These calculated values have been blurred a little, so none is exact.

The approximate r2SCAN functional places the migration barrier for 3D diffusion for K migration by the interstitial mechanism in AlAs (F-43m, zinc-blende, charge +1) at 0.96 eV.
The table lists the approximate HSE06 energy on the In site in the first atomic layer of InP relative to the main interface site for interfacial Si occupying Ga or In lattice sites in the In0.5Ga0.5As/InP(001) heterostructure (2D concentration of 1.43×10¹⁴ atoms per cm²) (remark: another sort of site lies lower) as about -0.04 eV.
We report the approximate HSE06 (2-/3-) thermodynamic transition level below the conduction band edge for the V_B defect in h-BN (P63/mmc, No. 194) (remark: v_B(-3) may not be converged; v_B can rearrange into a lower defect) as 1.03 eV.
Q: What is the approximate r²SCAN+rVV10 with HSE06 band edges conduction band offset Ec(ZrSSe) − Ec(MoSTe) for ZrSSe on MoSTe (remark: unreliable, as it has next to no gap)? A: -0.94 eV.
Within approximate r²SCAN+rVV10 with HSE06 band edges, the valence band offset Ev(In2Se3-down) − Ev(PbI2) for a PbI2/In2Se3-down heterobilayer (remark: this method failed a lab check: barrier for holes) comes to about 1.42 eV.
For substitutional Sb at Ge site 4, coordinated by 1 Ti, 3 Ge and 1 Si, on the film side of the a-Ti0.50(Si,Ge)0.50/Si0.5Ge0.5 interface (wide sample 8), the ΔΦBn expected from approximate HSE06 + spin-orbit coupling is about -0.18 eV.
The entry for Zr hopping between interstitial positions in ZnO (P63mc, No. 186, wurtzite, q = +4) (remark: In r2SCAN another form that isn't compact lies up to 0.4 eV below the one that the barrier counts from) records the approximate r2SCAN upper-bound estimate of the three-dimensional migration energy barrier as about 1.92 eV.
Estimated binding energy Eb (neutral pair from neutral constituents, isolated defects minus complex) for the V_Al-Ca_La associate in rhombohedral AlLaO3 (R-3c, No. 167) (remark: the host may rearrange around Ca_La–v_Al(0)) (approximate HSE06): about 1.17 eV.
Entry for the Ge0.375Si0.625–Sn0.03125Ge0.96875 heterointerface, (001) orientation, at the in-plane lattice constant of Ge: approximate HSE06 + spin-orbit coupling valence band offset Ev(Si0.625Ge0.375) − Ev(Ge0.96875Sn0.03125) = about -0.6 eV.
For Pm-3m Ti3AlC(110) on Pbcn MgTe2O5(001) (remark: this method failed a lab check: a barrier's change between two metals on one substrate), approximate r²SCAN+rVV10 with HSE06 band edges gives the n-type barrier height as about 0.7 eV.
Going by approximate HSE06, the (0/-) thermodynamic transition level above the valence band edge for the H_i-C_Si associate in c-Si should be 1.0 eV.
The approximate PBE0 number for the (+/0) thermodynamic transition level above the valence band edge of Ti on Hf's site next to Zr on Hf's site in HfO2 (Pca21) is about 1.0 eV.
System: Ti migration by the interstitial mechanism in BAs (F-43m, zinc-blende, charge 0, unpaired electrons: 2); functional: approximate HSE06; migration barrier for 3D diffusion: 2.86 eV.
